Estimates for ideal, clean interfaces

Nb₂C (201) grown on bcc W (110) was studied in surrogate r2SCAN+rVV10, where its ideal work of separation equals 4.6 J/m².
P4/mmm MnIr(101) on I4/mmm TiH2(101) was studied in surrogate r2SCAN+rVV10, where its ideal work of separation equals 3.2 J/m².
SmRh (111) grown on Sc₂Te₃ (001) was studied in surrogate r2SCAN+rVV10 (remark: this method failed a lab check: work of separation), where its ideal work of separation equals 1.8 J/m².
Within surrogate r2SCAN+rVV10, Fd-3m SrPd2(110) on Pm-3m TiRe(100) is found to have an ideal work of separation of 3.6 J/m².
Within surrogate r2SCAN+rVV10, KLaO₂ (0001) grown on InSiTe₃ (0001) is found to have an ideal work of separation of 0.5 J/m².
TlErS₂ (0001) grown on Si (111) was studied in surrogate r2SCAN+rVV10, where its ideal work of separation equals 0.7 J/m².
KHoS₂ (101̄4) grown on PbO (100) was studied in surrogate r2SCAN+rVV10, where its ideal work of separation equals 0.4 J/m².
Within surrogate r2SCAN+rVV10, ZrH₂ (101) grown on Pd₅B₂ (201) is found to have an ideal work of separation of 2.7 J/m².
Hf₃Si₂ (110) grown on Bi₁₂SiO₂₀ (110) was studied in surrogate r2SCAN+rVV10 (remark: this method failed a lab check: work of separation), where its ideal work of separation equals 3.6 J/m².
Within surrogate r2SCAN+rVV10, HgPo (100) grown on WB (001) is found to have an ideal work of separation of 1.7 J/m².
the interface between Ti (0001) and ruthenium diboride-type OsB₂ (210) was studied in surrogate r2SCAN+rVV10 (remark: this method has passed no lab check, and failed one on pairs that react), where its ideal work of separation equals 5.1 J/m².
Within surrogate r2SCAN+rVV10, cubic C (111) grown on SiSe₂ (100) is found to have an ideal work of separation of 1.3 J/m².
Within surrogate r2SCAN+rVV10, P4/mmm CoPt(001) on P4mm BaTiO3(100) (remark: this method failed a lab check: work of separation) is found to have an ideal work of separation of 2 J/m².
Within surrogate r2SCAN+rVV10, P63/mmc Re(0001) on Pbca HfO2(001) (remark: this method failed a lab check: work of separation) is found to have an ideal work of separation of 1.8 J/m².
P63/mmc Hf(10-10) on P63/m Si3N4(11-20) was studied in surrogate r2SCAN+rVV10 (remark: this method failed a lab check: work of separation), where its ideal work of separation equals 3.8 J/m².
Within surrogate r2SCAN+rVV10, Pd₃S (001) grown on TiW (111) [bcc (111)] is found to have an ideal work of separation of 5.1 J/m².